Surrogate-model predictions

When NbIr<sub>3</sub>(110) covered by NbIr(100) is calculated with ML-predicted r2SCAN+rVV10, the work of separation is 7.21 J/m^2.
When Pm-3m TbHg(100) on Pnma Cr3C(011) is calculated with ML-predicted r2SCAN+rVV10, the work of separation is 3.83 J/m^2.
We ran ML-predicted r2SCAN+rVV10 on P-62m TaN(10-10) on Pm-3m CsCl(110) (remark: this method failed a lab check: work of separation) and found that its work of separation is 0.93 J/m^2.
We ran ML-predicted r2SCAN+rVV10 on Al<sub>5</sub>C<sub>3</sub>N(0001) covered by Ag<sub>3</sub>Sn(001) (remark: this method failed a lab check: work of separation) and found that its work of separation is 0.83 J/m^2.
We ran ML-predicted r2SCAN+rVV10 on P213 PdGa(111) on P6/mmm TiB2(0001) and found that its work of separation is 4.26 J/m^2.
We ran ML-predicted r2SCAN+rVV10 on NaBr(110) covered by YGa<sub>2</sub>(11-20) (remark: this method failed a lab check: work of separation) and found that its work of separation is 0.5 J/m^2.
We ran ML-predicted r2SCAN+rVV10 on TiCoSb(110) covered by ZnTe(100) and found that its work of separation is 1.12 J/m^2.
We ran ML-predicted r2SCAN+rVV10 on Co<sub>2</sub>MnGe(100) covered by ZrSi<sub>2</sub>(001) and found that its work of separation is 4.18 J/m^2.